| compound | symmetry | system | functional | remark | result |
|---|---|---|---|---|---|
| HfZr2Sn2Mo | I4/mmm | - | ML-revTPSS | - | predicted bandgap 0.00 eV |
| Ta5Ge | Pm | - | ML-r²SCAN | - | predicted bandgap 0.00 eV |
| a-(MgO)0.58(SnO2)0.42 | - | - | ML-r2SCAN+rVV10 | a learned potential made the glass | formation energy E_f -2.32 eV per atom |
| film of Zr2Pd on GaP(100) | - | - | ML-r2SCAN with HSE06 band edges | this method failed a lab check | Schottky barrier Φn 0.99 eV |
| MgBe3Te4 | Amm2 | Be_Te | ML-DD-RSH-CAM | further charges may be stable | acceptor level (0/-1) above Ev 1.90 eV |
| RhPdBi6 | Pmmn | (101) surface | ML-r²SCAN | - | WF 4.16 eV |
| NaBaBr3 | Cmcm | - | ML-r²SCAN | - | static dielectric constant 8.6 |
| P6/mmm HfB2(10-11) on Fm-3m Cu(111), fit 2 | - | - | ML-r2SCAN+rVV10 | this method failed a lab check | interface separation energy 3.41 J m⁻² |
| Zr86Li14 amorphous alloy (at.%) | - | - | ML-r²SCAN | a learned potential made the glass; the modulus is about 15% above a fully relaxed glass's | elastic modulus 59 GPa |
| Ta62Ni38 amorphous alloy (at.%) | - | - | ML-r²SCAN | a learned potential made the glass | mass per unit volume 14.67 g/cm3 |
| WFeCo2 | P4/mmm | (212) surface | ML-r²SCAN | - | WF 4.57 eV |
| IrBe on amorphous HfO2 | - | - | ML-r²SCAN | a learned potential made the glass; this method failed a lab check | EWF 4.16 eV |